Crystal, Functional, Remark, Result
"NaTaO3/YAlO3 interface, strained to SrTiO3 (001)", an ML model of a dielectric-dependent hybrid + spin-orbit coupling, this method failed a lab check, conduction band step from NaTaO3 to YAlO3 2.71 eV
"SrZrO3/YScO3 interface, strained to NdGaO3 (001)", an ML model of a dielectric-dependent hybrid + spin-orbit coupling, this method failed a lab check, conduction band step from SrZrO3 to YScO3 1.46 eV
"β-AlIn0.25Ga0.75O3/β-Al0.25In0.5Ga1.25O3 interface, strained to β-Al0.75Ga1.25O3 (001)", an ML model of a dielectric-dependent hybrid + spin-orbit coupling, this method failed a lab check, conduction band step from β-AlIn0.25Ga0.75O3 to β-Al0.25In0.5Ga1.25O3 -0.79 eV
β-Al1.25Ga0.75O3/β-Al0.5In0.5GaO3 on β-Al0.75Ga1.25O3(010), an ML model of a dielectric-dependent hybrid + spin-orbit coupling, this method failed a lab check, conduction band step from β-Al1.25Ga0.75O3 to β-Al0.5In0.5GaO3 -1.54 eV
β-Al1.25In0.25Ga0.5O3/β-Al0.5Ga1.5O3 on β-In0.25Ga1.75O3(010), an ML model of a dielectric-dependent hybrid + spin-orbit coupling, this method failed a lab check, conduction band step from β-Al1.25In0.25Ga0.5O3 to β-Al0.5Ga1.5O3 -0.29 eV
"KNb0.5Sb0.5O3/Ba0.5Ca0.5SnO3 interface, strained to Ba0.5Sr0.5Zr0.75Hf0.25O3 (001)", an ML model of a dielectric-dependent hybrid + spin-orbit coupling, this method failed a lab check, conduction band step from KNb0.5Sb0.5O3 to Ba0.5Ca0.5SnO3 -0.65 eV
"BiGaO3/AgSbO3 interface, strained to SrTiO3 (001)", an ML model of a dielectric-dependent hybrid + spin-orbit coupling, this method failed a lab check, conduction band step from BiGaO3 to AgSbO3 -2.40 eV
"KNbO3/K0.5Ag0.5TaO3 interface, strained to PbSn0.5Ti0.5O3 (001)", an ML model of a dielectric-dependent hybrid + spin-orbit coupling, this method failed a lab check, conduction band step from KNbO3 to K0.5Ag0.5TaO3 0.74 eV
CaSnO3/PbZrO3 on Ba0.5Ca0.5HfO3(001), an ML model of a dielectric-dependent hybrid + spin-orbit coupling, this method failed a lab check, conduction band step from CaSnO3 to PbZrO3 0.41 eV
"La0.5Y0.5Al0.25In0.75O3/AgNbO3 interface, strained to SrTiO3 (001)", an ML model of a dielectric-dependent hybrid + spin-orbit coupling, this method failed a lab check, conduction band step from La0.5Y0.5Al0.25In0.75O3 to AgNbO3 -2.46 eV
"Ba0.5Ca0.5SnO3/K0.5Ag0.5Ta0.5Nb0.5O3 interface, strained to AgTaO3 (001)", an ML model of a dielectric-dependent hybrid + spin-orbit coupling, this method failed a lab check, conduction band step from Ba0.5Ca0.5SnO3 to K0.5Ag0.5Ta0.5Nb0.5O3 -0.44 eV
"NaTa0.75Sb0.25O3/LaAlO3 interface, strained to KTaO3 (001)", an ML model of a dielectric-dependent hybrid + spin-orbit coupling, this method failed a lab check, conduction band step from NaTa0.75Sb0.25O3 to LaAlO3 1.20 eV
SrSn0.25Ti0.75O3/CaZr0.75Sn0.25O3 on SrSnO3(001), an ML model of a dielectric-dependent hybrid + spin-orbit coupling, this method failed a lab check, conduction band step from SrSn0.25Ti0.75O3 to CaZr0.75Sn0.25O3 2.14 eV
"PbHf0.5Sn0.5O3/Ba0.5Pb0.5SnO3 interface, strained to SrZrO3 (001)", an ML model of a dielectric-dependent hybrid + spin-orbit coupling, this method failed a lab check, conduction band step from PbHf0.5Sn0.5O3 to Ba0.5Pb0.5SnO3 -1.15 eV
β-Ga2O3/β-Al1.25Ga0.75O3 on β-Al0.75Ga1.25O3(−201), an ML model of a dielectric-dependent hybrid + spin-orbit coupling, this method failed a lab check, conduction band step from β-Ga2O3 to β-Al1.25Ga0.75O3 1.07 eV
"KTa0.5Nb0.5O3/PbTiO3 interface, strained to SrTiO3 (001)", an ML model of a dielectric-dependent hybrid + spin-orbit coupling, this method failed a lab check, conduction band step from KTa0.5Nb0.5O3 to PbTiO3 0.25 eV
PbTiO3/PbZr0.5Ti0.5O3 on SrTiO3(001), an ML model of a dielectric-dependent hybrid + spin-orbit coupling, this method failed a lab check, conduction band step from PbTiO3 to PbZr0.5Ti0.5O3 0.59 eV
"SrSnO3/K0.5Ag0.5SbO3 interface, strained to K0.5Ag0.5NbO3 (001)", an ML model of a dielectric-dependent hybrid + spin-orbit coupling, this method failed a lab check, conduction band step from SrSnO3 to K0.5Ag0.5SbO3 -2.41 eV
"β-Al0.75Ga1.25O3/β-AlIn0.5Ga0.5O3 interface, strained to β-AlIn0.25Ga0.75O3 (001)", an ML model of a dielectric-dependent hybrid + spin-orbit coupling, this method failed a lab check, conduction band step from β-Al0.75Ga1.25O3 to β-AlIn0.5Ga0.5O3 -0.53 eV
"β-Al1.5Ga0.5O3/β-Al0.75In0.25GaO3 interface, strained to β-Al0.75Ga1.25O3 (−201)", an ML model of a dielectric-dependent hybrid + spin-orbit coupling, this method failed a lab check, conduction band step from β-Al1.5Ga0.5O3 to β-Al0.75In0.25GaO3 -0.76 eV
"AgTaO3/SrZrO3 interface, strained to KTaO3 (001)", an ML model of a dielectric-dependent hybrid + spin-orbit coupling, this method failed a lab check, conduction band step from AgTaO3 to SrZrO3 1.68 eV
"LaAl0.25Ga0.75O3/SrSnO3 interface, strained to KTaO3 (001)", an ML model of a dielectric-dependent hybrid + spin-orbit coupling, this method failed a lab check, conduction band step from LaAl0.25Ga0.75O3 to SrSnO3 -1.77 eV
"PbTiO3/LaGa0.5Sc0.5O3 interface, strained to BaTi0.5Ge0.5O3 (001)", an ML model of a dielectric-dependent hybrid + spin-orbit coupling, this method failed a lab check, conduction band step from PbTiO3 to LaGa0.5Sc0.5O3 3.05 eV
"β-Al0.75In0.5Ga0.75O3/β-Al0.5Ga1.5O3 interface, strained to β-Al0.25In0.5Ga1.25O3 (−201)", an ML model of a dielectric-dependent hybrid + spin-orbit coupling, this method failed a lab check, conduction band step from β-Al0.75In0.5Ga0.75O3 to β-Al0.5Ga1.5O3 -0.06 eV
"β-Al0.5In0.25Ga1.25O3/β-Al1.5Ga0.5O3 interface, strained to β-Al0.25In0.25Ga1.5O3 (010)", an ML model of a dielectric-dependent hybrid + spin-orbit coupling, this method failed a lab check, conduction band step from β-Al0.5In0.25Ga1.25O3 to β-Al1.5Ga0.5O3 1.18 eV
"SrZr0.5Hf0.5O3/KTa0.25Nb0.75O3 interface, strained to Sr0.5Pb0.5SnO3 (001)", an ML model of a dielectric-dependent hybrid + spin-orbit coupling, this method failed a lab check, conduction band step from SrZr0.5Hf0.5O3 to KTa0.25Nb0.75O3 -2.65 eV
"KTaO3/NaSbO3 interface, strained to NaTaO3 (001)", an ML model of a dielectric-dependent hybrid + spin-orbit coupling, this method failed a lab check, conduction band step from KTaO3 to NaSbO3 -0.94 eV
Sr0.5Ca0.5SnO3/BaHf0.5Sn0.5O3 on SrTiO3(001), an ML model of a dielectric-dependent hybrid + spin-orbit coupling, this method failed a lab check, conduction band step from Sr0.5Ca0.5SnO3 to BaHf0.5Sn0.5O3 2.17 eV
"LaLuO3/BaZr0.75Sn0.25O3 interface, strained to PrScO3 (001)", an ML model of a dielectric-dependent hybrid + spin-orbit coupling, this method failed a lab check, conduction band step from LaLuO3 to BaZr0.75Sn0.25O3 -1.81 eV
"SrHfO3/Ba0.5Pb0.5TiO3 interface, strained to BaSnO3 (001)", an ML model of a dielectric-dependent hybrid + spin-orbit coupling, this method failed a lab check, conduction band step from SrHfO3 to Ba0.5Pb0.5TiO3 -2.55 eV
"BiYO3/SrZr0.5Sn0.5O3 interface, strained to BaSn0.25Ti0.75O3 (001)", an ML model of a dielectric-dependent hybrid + spin-orbit coupling, this method failed a lab check, conduction band step from BiYO3 to SrZr0.5Sn0.5O3 1.45 eV
"KNbS3/SrTiO3 interface, strained to NaTa0.25Nb0.75O3 (001)", an ML model of a dielectric-dependent hybrid + spin-orbit coupling, this method failed a lab check, conduction band step from KNbS3 to SrTiO3 0.80 eV